# Approximate values from a learned model for known or invented materials (not calculations)

formula  symmetry  functional  imaginary part of the interband dielectric function at 1.5 eV
Tb2Ta2In  #127  ML-DFT-r2SCAN  25.5
YCuSn  #189  ML-DFT-r2SCAN  24.1
NbFeIrSn  #216  ML-DFT-r2SCAN  21.9
Co4ZnGa5  #123  ML-DFT-r2SCAN  26.2
Sc2Ti4AlGeB2N  #187  ML-DFT-r2SCAN  21.6
VW3Co4  #47  ML-DFT-r2SCAN  36.7
Sc4PtBO  #63  ML-DFT-r2SCAN  19.2
PdAuSi  P-6  ML-DFT-r2SCAN  24.5
CaMn3Ge2  #194  ML-DFT-r2SCAN  14.3
TaIrZn2  #11  ML-DFT-r2SCAN  26.8
V4NiGe  #97  ML-DFT-r2SCAN  33.3
CaMg3Au  #11  ML-DFT-r2SCAN  20.2